Surrogate-model predictions

Within ML-estimated HSE06, the (Mg_Sn–F_i) defect complex in tetragonal rutile stannic oxide is found to have a binding energy (isolated defects minus complex) for Mg_Sn (q = -1) + F_i (q = -1) ⇌ (Mg_Sn-F_i) (q = -2) of 0.54 eV.